Rough figures, taken from calculations and perturbed at random

approximate DFT-HSE06 gives a calcium–silicon defect pair (CaHf–SiHf) in monoclinic HfO<sub>2</sub> (space group P2<sub>1</sub>/c) (remark: some electrons of Ca_Hf–Si_Hf(-4) may be the host's own; Ca_Hf–Si_Hf(-4) may not be converged; some electrons of Si_Hf(-2) may be the host's own) an E<sub>b</sub> (energy cost of separating the pair) for Ca<sub>Hf</sub><sup>2-</sup> + Si<sub>Hf</sub><sup>2-</sup> -> (Ca<sub>Hf</sub>–Si<sub>Hf</sub>)<sup>4-</sup> of -0.45 eV.